formula, space group, functional, direct contribution to the absorption coefficient at 589 nm [per μm]
VNaP₂S₇, C2, ML-r2SCAN shifted to the HSE06 gap, 0
ZnMgTe₂, P-4m2, ML-r2SCAN+rVV10 shifted to the HSE06 gap, 0